Estimates from a network trained on simulations for possibly hypothetical materials (not simulated directly).

| Compound | Symmetry | Functional | Direct absorption onset at α = 1 μm⁻¹ [eV] |
|---|---|---|---|
| As2 O2 Se1 | No. 14 | ML-r²SCAN+rVV10 shifted to the HSE06 gap | 2.86 |
| F8 Ge1 Mn2 | No. 12 | ML-r²SCAN+U shifted to the HSE06 gap | 5.64 |
| Cr2 F12 Tl5 | No. 12 | ML-r²SCAN+U shifted to the HSE06 gap | 4.00 |
| ZrO2Cl2 | C2/m | ML-r²SCAN+rVV10 shifted to the HSE06 gap | 4.98 |
| F8 Hf1 V2 | No. 12 | ML-r²SCAN+U shifted to the HSE06 gap | 3.95 |
| F6 In2 Rb1 Ti1 | No. 2 | ML-r²SCAN+U+rVV10 shifted to the HSE06 gap | 2.63 |
| In1 Nb1 Ni2 O6 | No. 146 | ML-r²SCAN+U shifted to the HSE06 gap | 4.31 |
| Mg3HgSb4Te2S8 | Cm | ML-r²SCAN+rVV10 shifted to the HSE06 gap | 1.62 |
| RaSrGdSbO6 | F-43m | ML-r²SCAN shifted to the HSE06 gap | 5.74 |
| Cl4 Cs2 O2 Os1 | No. 139 | ML-r²SCAN+rVV10 shifted to the HSE06 gap | 4.43 |
| C12H10CuN2O8 | No. 2 | ML-r²SCAN+rVV10 shifted to the HSE06 gap | 4.05 |
| Ca1 F6 K2 Mn1 | No. 146 | ML-r²SCAN+U+rVV10 shifted to the HSE06 gap | 7.04 |